ML estimates for known or invented materials (not first-principles results):

orthorhombic Zr₂TiFe₁₅ [Pmma] was studied in ML-r²SCAN, where its 66 component of the elastic stiffness tensor in Voigt notation equals 80 GPa. Within ML-r²SCAN, orthorhombic Ta₁₂Be₁₅Ga₁₂Pt₁₇Rh₃ [C222] is found to have a 66 component of the elastic stiffness tensor in Voigt notation of 96 GPa. Within ML-r²SCAN+rVV10, H3I2NCl2F [P-1] is found to have a 66 component of the elastic stiffness tensor in Voigt notation of 7 GPa. Within ML-r²SCAN, monoclinic CaSr₂Al₄Ga₂ [C2/m] is found to have a 66 component of the elastic stiffness tensor in Voigt notation of 35 GPa. Within ML-r²SCAN, monoclinic Y₃ScP₄ [P2/c] is found to have a 66 component of the elastic stiffness tensor in Voigt notation of 61 GPa. monoclinic NaSmP₂S₆ [P2₁/c] was studied in ML-r²SCAN, where its 66 component of the elastic stiffness tensor in Voigt notation equals 14 GPa. Within ML-r²SCAN, orthorhombic CaPtZn₂Ge [Imm2] is found to have a 66 component of the elastic stiffness tensor in Voigt notation of 18 GPa. Within ML-r²SCAN, tetragonal ZrMo₂ZnC [P4/mmm] is found to have a 66 component of the elastic stiffness tensor in Voigt notation of 97 GPa. tetragonal Ni₇AlTe₂ [I4/mmm] was studied in ML-r²SCAN, where its 66 component of the elastic stiffness tensor in Voigt notation equals 73 GPa. LiYPdGe2 [Pnma] was studied in ML-r²SCAN, where its 66 component of the elastic stiffness tensor in Voigt notation equals 54 GPa. Within ML-r²SCAN+rVV10, triclinic C₁₆H₁₄SnBrN₂S₃ [P-1] is found to have a 66 component of the elastic stiffness tensor in Voigt notation of 5 GPa. Within ML-r²SCAN+rVV10, orthorhombic Sr₂Pt₃ [Immm] is found to have a 66 component of the elastic stiffness tensor in Voigt notation of 54 GPa. Within ML-r²SCAN+rVV10, orthorhombic BaSrZnSb₂ [Cmc2₁] is found to have a 66 component of the elastic stiffness tensor in Voigt notation of 36 GPa. Within ML-r²SCAN, tetragonal Y₄GaSe₃ [I4/mmm] is found to have a 66 component of the elastic stiffness tensor in Voigt notation of 37 GPa. orthorhombic YSc₃Ga₄S₁₂ [Cmc2₁] was studied in ML-r²SCAN+rVV10, where its 66 component of the elastic stiffness tensor in Voigt notation equals 22 GPa. tetragonal FeRuGa [I4mm] was studied in ML-r²SCAN, where its 66 component of the elastic stiffness tensor in Voigt notation equals 124 GPa.